Estimates, from a fitted model

# ML-estimated heat conductivity [W/(m K)]; ML-estimated formation enthalpy [eV/atom]; ML-estimated Young's modulus [GPa]; ML-estimated bulk modulus [GPa]; ML-estimated shear modulus [GPa]
Ba₉Zn₂SiSe₃O₂₂: 1.1 -2.49 85 78 32.5
cubic samarium iron oxide (Sm₃Fe₅O₁₂) (#230): 5.1 -2.55 182 160 70
magnesium titanium sulfide (MgTiS₃): 1.9 -1.51 91 68 35.0
HfPd2Ge0.15In0.85: 7.8 -0.76 111 140 39.7
BaLu2Bi2In2Se10: 0.46 -1.11 57 45 22.9
tetragonal thallium dilead pentabromide (TlPb₂Br₅) (#140): 0.33 -0.97 21.8 19 8.5
Tl2Se3: 0.54 -0.23 23.7 22 9.1
CdS₀.₉₄O₀.₀₆: 6.7 -0.78 47.1 62 17.2
CdSb2Si (I-42d): 4.6 -0.03 64 56 24.8
manganese monochloride (MnCl): 2.7 -1.04 38.1 26 14.9
cubic Sb₃Ga₅O₁₂ (#230): 3.7 -1.92 115 80 44.5
Cs3ErTlAg3Te5: 0.29 -0.87 30.5 23 11.9
triclinic rubidium bismuth chloride (RbBi₂Cl₇) (#2): 0.45 -1.30 21.4 19 8.3
barium indium antimonide (Ba₃InSb₃): 0.77 -1.02 44.7 30 17.8
Y0.15AlIn0.85S3: 1.1 -1.15 58 48 22.3
lithium niobium selenide (LiNbSe₂): 4.5 -1.23 114 74 47.3